Nd₂O₁₃TcY₄ [P1̄] was studied in ML-GGA-PBEsol, where its enthalpy of formation equals -3.02 eV atom⁻¹. A chlorine dopant on an oxygen site (ClO) in Mg₂O₈Ti₃ [P6₃mc] (at the allowed chemical potentials that minimize its formation energy) was studied in ML-r2SCAN with HSE06 band edges (remark: further charges may be stable), where its ΔH_f (E_F = E_VBM + E_g/2) equals -0.59 eV. Within ML-r2SCAN+rVV10 with HSE06 band edges, Ni₃P(101) on a BaSiN₂(010) substrate (remark: this method failed a lab check) is found to have an electron Schottky barrier of 3.35 eV. the amorphous HfO₂–crystalline CuRh interface, with 2 interfacial O atoms per nm² was studied in ML-r2SCAN meta-GGA (remark: a learned potential made the glass), where its work of separation W_sep without relaxation equals 1.77 J/m2. Within ML-r2SCAN+U, AgF₆KMnTl [I4/mmm] is found to have an electron effective mass m* of 1.98 mₑ. Pu₃Rb₇Se₁₂Te₄Y₄ [P1̄] was studied in ML-r2SCAN+rVV10, where its electron effective mass m* equals 15.4 mₑ. Within ML-r2SCAN+rVV10 with HSE06 band edges, Re(101̄0) on an In₂Ge₂O₇(110) substrate, lattice match 2 (remark: this method failed a lab check) is found to have an electron Schottky barrier of 0.00 eV. Within an ML model of a dielectric-dependent hybrid with spin–orbit coupling, β-Al₁.₅In₀.₂₅Ga₀.₂₅O₃/β-(Al₀.₆₂₅Ga₀.₃₇₅)₂O₃, strained to β-Ga₂O₃ (001) (remark: this method failed a lab check) is found to have a band offset VBM(β-Al₁.₅In₀.₂₅Ga₀.₂₅O₃) − VBM(β-Al₁.₂₅Ga₀.₇₅O₃) of -0.09 eV. Ag₅Pt₂Zn [Pbam] was studied in ML-r2SCAN meta-GGA, where its enthalpy of formation equals -0.12 eV atom⁻¹. WNi4 on InGaP2(110) was studied in ML-r2SCAN with HSE06 band edges (remark: this method failed a lab check), where its electron Schottky barrier equals 0.86 eV. the ScNi/N-terminated diamond(110) interface was studied in ML-r2SCAN meta-GGA, where its γ_int equals 4.13 J/m2. amorphous SiO2/HfO2 with an oxide layer of 50% Gd and 50% Lu was studied in ML-r2SCAN meta-GGA (remark: a learned potential made the glass; this method failed a lab check; the HfO2 is largely crystalline), where its ΔVt equals -0.345 V.